Estimates for ideal, clean interfaces

Q: What does ML-estimated r2SCAN+rVV10 give for W (110) [Pm3̄n] on top of tetragonal RuIn₃ (101) (remark: this method failed a lab check: work of separation)?
A: The interfacial work of separation is 4.1 J/m2.

Task: estimate the ML-estimated r2SCAN+rVV10 result for hexagonal Ho (0001) on top of rhombohedral Sr₂NBr (101̄4) (remark: this method failed a lab check: work of separation).
Answer: interfacial work of separation 1.2 J/m2

Q: What does ML-estimated r2SCAN+rVV10 give for cubic MgSe (100) on top of cubic SrSe (100)?
A: The interfacial work of separation is 0.39 J/m2.

Q: What does ML-estimated r2SCAN+rVV10 give for cubic VRh₃ (111) on top of rhombohedral Th₃N₄ (0001) (remark: this method failed a lab check: work of separation)?
A: The interfacial work of separation is 2.24 J/m2.

Q: What does ML-estimated r2SCAN+rVV10 give for Be (0001) deposited on Al-ended aluminium diboride-type AlB₂ (0001) (remark: this method has passed no lab check, and failed one on pairs that react)?
A: The interfacial work of separation is 2.42 J/m2.

Q: What does ML-estimated r2SCAN+rVV10 give for orthorhombic CuSe₂ (010) on top of orthorhombic V₂C (010)?
A: The interfacial work of separation is 2.88 J/m2.

Q: What does ML-estimated r2SCAN+rVV10 give for rhombohedral Ni₃S₂ (101̄1) on top of tetragonal Ta₂B (001)?
A: The interfacial work of separation is 3.87 J/m2.

Q: What does ML-estimated r2SCAN+rVV10 give for Fm-3m Al(111) on R-3m Bi2Se3(0001) (remark: this method failed a lab check: work of separation)?
A: The interfacial work of separation is 0.5 J/m2.

Q: What does ML-estimated r2SCAN+rVV10 give for cubic TiRu (100) on top of orthorhombic Nb₂C (100)?
A: The interfacial work of separation is 4.66 J/m2.

Task: estimate the ML-estimated r2SCAN+rVV10 result for R-3m HgIn(01-12) on P21/c TaON(100) (remark: this method failed a lab check: work of separation).
Answer: interfacial work of separation 0.82 J/m2

Task: estimate the ML-estimated r2SCAN+rVV10 result for hexagonal Sc₅Si₃ (0001) on top of trigonal CaI₂ (0001) (remark: this method failed a lab check: work of separation).
Answer: interfacial work of separation 0.43 J/m2

Task: estimate the ML-estimated r2SCAN+rVV10 result for hexagonal ZrNi₃ (0001) on top of cubic LaZn (100).
Answer: interfacial work of separation 3.1 J/m2

Q: What does ML-estimated r2SCAN+rVV10 give for monoclinic Pt₃Si (110) on top of tetragonal Nb₅Si₃ (101)?
A: The interfacial work of separation is 4.4 J/m2.

Q: What does ML-estimated r2SCAN+rVV10 give for hexagonal Ti (101̄0) on top of hexagonal Ti₂AlN (101̄0)?
A: The interfacial work of separation is 3.15 J/m2.

Q: What does ML-estimated r2SCAN+rVV10 give for C2/m MnPS3(001) on P63/mmc ScAl3C3(0001)?
A: The interfacial work of separation is 1.16 J/m2.

Task: estimate the ML-estimated r2SCAN+rVV10 result for tetragonal NbAs (101) on top of orthorhombic InI (001) (remark: this method failed a lab check: work of separation).
Answer: interfacial work of separation 1.03 J/m2

Task: estimate the ML-estimated r2SCAN+rVV10 result for Pnma HfSi(110) on Fd-3m La2Zr2O7(110) (remark: this method failed a lab check: work of separation).
Answer: interfacial work of separation 1.19 J/m2

Task: estimate the ML-estimated r2SCAN+rVV10 result for cubic TiPtSn (110) on top of orthorhombic LiB₃O₅ (100).
Answer: interfacial work of separation 1.04 J/m2

Q: What does ML-estimated r2SCAN+rVV10 give for tetragonal BaNb₄O₆ (100) on top of cubic Cu (100)?
A: The interfacial work of separation is 2.29 J/m2.

Task: estimate the ML-estimated r2SCAN+rVV10 result for rhombohedral PtCoO₂ (0001) on top of orthorhombic Ir₃Si₄ (100).
Answer: interfacial work of separation 5.66 J/m2

Task: estimate the ML-estimated r2SCAN+rVV10 result for cubic Ag₂O (100) on top of trigonal Er₂O₂Se (0001).
Answer: interfacial work of separation 1.05 J/m2

Task: estimate the ML-estimated r2SCAN+rVV10 result for cubic CdSe (110) on top of hexagonal ZnO (101̄0).
Answer: interfacial work of separation 0.69 J/m2

Q: What does ML-estimated r2SCAN+rVV10 give for cubic ScPt (110) on top of tetragonal AlGaAs₂ (100) [zincblende (110)] (remark: this method failed a lab check: work of separation)?
A: The interfacial work of separation is 1.95 J/m2.

Q: What does ML-estimated r2SCAN+rVV10 give for Pm-3m LaMg(111) on Fm-3m Al(100)?
A: The interfacial work of separation is 2.04 J/m2.